Output of a DFT surrogate for possibly hypothetical materials (not simulated directly)

In0.3125Al0.6875As/In0.9375Ga0.0625P heterojunction, strained to In0.375Ga0.625As (001) / ML-HSE06 + spin-orbit coupling (remark: this method failed a lab check) / valence band step from In0.9375Ga0.0625P to In0.3125Al0.6875As: 0.10 eV
Si0.90625Ge0.09375/Si0.9375Sn0.0625 heterojunction, strained to Si0.9375Ge0.0625 (001) / ML-HSE06 + spin-orbit coupling (remark: this method failed a lab check) / valence band step from Si0.9375Sn0.0625 to Si0.90625Ge0.09375: -0.16 eV
AlAs0.375P0.625/GaAs heterojunction, strained to GaP0.9375Sb0.0625 (001) / ML-HSE06 + spin-orbit coupling (remark: this method failed a lab check) / valence band step from GaAs to AlAs0.375P0.625: -1.00 eV
Al0.75Ga0.25P/In0.25Ga0.75P heterojunction, strained to GaAs (001) / ML-HSE06 + spin-orbit coupling (remark: this method failed a lab check) / valence band step from In0.25Ga0.75P to Al0.75Ga0.25P: -0.35 eV
Si0.625Ge0.3125Sn0.0625/Hg0.625Cd0.375S0.875Se0.125 on Si0.875Ge0.125(001) / ML-HSE06 + spin-orbit coupling (remark: this method failed a lab check) / valence band step from Hg0.625Cd0.375S0.875Se0.125 to Si0.625Ge0.3125Sn0.0625: 0.66 eV
ZnS0.4375Se0.5625/In0.25Al0.75P heterojunction, strained to GaP (001) / ML-HSE06 + spin-orbit coupling (remark: this method failed a lab check) / valence band step from In0.25Al0.75P to ZnS0.4375Se0.5625: -0.29 eV
AlAs0.875Sb0.125/In0.5Al0.5P heterojunction, strained to GaAs (001) / ML-HSE06 + spin-orbit coupling (remark: this method failed a lab check) / valence band step from In0.5Al0.5P to AlAs0.875Sb0.125: 0.53 eV
AlP0.0625Sb0.9375/In0.125Al0.875Sb heterojunction, strained to In0.75Al0.25As (001) / ML-HSE06 + spin-orbit coupling (remark: this method failed a lab check) / valence band step from In0.125Al0.875Sb to AlP0.0625Sb0.9375: -0.16 eV
GaP0.125Sb0.875/In0.4375Al0.5625As0.5Sb0.5 heterojunction, strained to GaAs (001) / ML-HSE06 + spin-orbit coupling (remark: this method failed a lab check) / valence band step from In0.4375Al0.5625As0.5Sb0.5 to GaP0.125Sb0.875: 0.46 eV
InAs0.625P0.375/In0.5Al0.5As on In0.25Al0.75P(001) / ML-HSE06 + spin-orbit coupling (remark: this method failed a lab check) / valence band step from In0.5Al0.5As to InAs0.625P0.375: 0.25 eV
Al0.5Ga0.5N/In0.3125Al0.6875N heterojunction, strained to GaN (0001) / ML-HSE06 + spin-orbit coupling (remark: this method failed a lab check) / valence band step from In0.3125Al0.6875N to Al0.5Ga0.5N: -0.31 eV
Al0.8125Ga0.1875As/AlAs0.375P0.625 heterojunction, strained to GaAs (110) / ML-HSE06 + spin-orbit coupling (remark: this method failed a lab check) / valence band step from AlAs0.375P0.625 to Al0.8125Ga0.1875As: 0.32 eV
InAs/In0.9375Al0.0625P heterojunction, strained to In0.5Ga0.5As (001) / ML-HSE06 + spin-orbit coupling (remark: this method failed a lab check) / valence band step from In0.9375Al0.0625P to InAs: 0.62 eV
Al0.5Ga0.5As0.25Sb0.75/Al0.5Ga0.5Sb on GaAs(001) / ML-HSE06 + spin-orbit coupling (remark: this method failed a lab check) / valence band step from Al0.5Ga0.5Sb to Al0.5Ga0.5As0.25Sb0.75: -0.21 eV
Cd0.0625Zn0.9375O/Al0.3125Ga0.6875N on AlN(0001) / ML-HSE06 + spin-orbit coupling (remark: this method failed a lab check) / valence band step from Al0.3125Ga0.6875N to Cd0.0625Zn0.9375O: 0.44 eV
In0.5625Ga0.4375P/Si heterojunction, strained to GaAs0.4375P0.5625 (001) / ML-HSE06 + spin-orbit coupling (remark: this method failed a lab check) / valence band step from Si to In0.5625Ga0.4375P: -0.07 eV